# Properties predicted by machine learning for known or invented materials (not simulated directly)

| Formula | Symmetry | Case | Method | Remark | Trap level Et − Ev (0/+) [eV] |
|---|---|---|---|---|---|
| YAgTe2 | P-42_1m | point defect Ti_Y | ML-r²SCAN+rVV10 with HSE06 band edges | further charges may be stable | 0.18 |
| ZrF4 | P2_1/c | point defect O_F | ML-DD-RSH-CAM | further charges may be stable | 4.08 |
| KTbS2 | R-3m | point defect F_S | ML-r²SCAN+rVV10 with HSE06 band edges | further charges may be stable; 4f levels left out | 3.14 |
| LaAgTe2 | P-42_1m | point defect Ag_i | ML-hybrid DFT (HSE06) | further charges may be stable | 1.61 |
| Ag2ZnTiS4 | I-42m | point defect Ti_Zn | ML-hybrid DFT (HSE06) | further charges may be stable | 1.33 |
| Sr2BN2F | Pnma | point defect Be_B | ML-hybrid DFT (HSE06) | further charges may be stable | 0.54 |
| C4H7ClN2K2O4S | Imma | point defect V_N | ML-DD-RSH-CAM | further charges may be stable | 2.47 |
| BaZn(CO3)F2 | P6_3/m | point defect O_F | ML-hybrid DFT (HSE06) | further charges may be stable | 0.88 |